Machine-learning estimates, not calculations

[ML-predicted HSE06] 3C-SiC, F on Si's site next to N on C's site: complex binding energy for total charge -1 = 2.37 eV